TbCu4In (F-43m) / ML-r2SCAN (remark: 4f moments left out) / abs((N_↑ − N_↓)/(N_↑ + N_↓)) at EF: 4.4 %
ordered HfIn2.25Ga0.75NiN5 (C2/m) / ML-r2SCAN / abs((N_↑ − N_↓)/(N_↑ + N_↓)) at EF: 3.8 %
HfIr4 (P21/c) / ML-r2SCAN / abs((N_↑ − N_↓)/(N_↑ + N_↓)) at EF: 2.3 %
MoGa6Al7Sb6As7P (R3) / ML-r²SCAN+rVV10 / abs((N_↑ − N_↓)/(N_↑ + N_↓)) at EF: 61.0 %
FeRuB2 (Cmmm) / ML-r2SCAN / abs((N_↑ − N_↓)/(N_↑ + N_↓)) at EF: 0.2 %
ThCo2Si2 (Pbcm) / ML-r2SCAN / abs((N_↑ − N_↓)/(N_↑ + N_↓)) at EF: 5.6 %
Mg2Fe3Ga (R-3m) / ML-r2SCAN / abs((N_↑ − N_↓)/(N_↑ + N_↓)) at EF: 10.8 %
Mn4Mo2Ga3 (I4/mmm) / ML-r2SCAN / abs((N_↑ − N_↓)/(N_↑ + N_↓)) at EF: 0.8 %
Hf7VSi4 (Fm-3m) / ML-r2SCAN / abs((N_↑ − N_↓)/(N_↑ + N_↓)) at EF: 1.1 %
Hf9Tl2Sb12Ru15C2 (Pbam) / ML-r2SCAN / abs((N_↑ − N_↓)/(N_↑ + N_↓)) at EF: 2.7 %
Fe4IrAu (I4/mmm) / ML-r2SCAN / abs((N_↑ − N_↓)/(N_↑ + N_↓)) at EF: 50.8 %
Li3Ni2Si3 (P63/mcm) / ML-r2SCAN / abs((N_↑ − N_↓)/(N_↑ + N_↓)) at EF: 2.5 %
La2CuC (Immm) / ML-r²SCAN+rVV10 / abs((N_↑ − N_↓)/(N_↑ + N_↓)) at EF: 5.4 %
Zr2Ni17 (R-3m) / ML-r2SCAN / abs((N_↑ − N_↓)/(N_↑ + N_↓)) at EF: 65.8 %
Th4Fe2Ni8Be3Hf3C4N4 (I4/mmm) / ML-r2SCAN / abs((N_↑ − N_↓)/(N_↑ + N_↓)) at EF: 0.7 %
Co5Al2GaSi2 (P4mm) / ML-r2SCAN / abs((N_↑ − N_↓)/(N_↑ + N_↓)) at EF: 28.5 %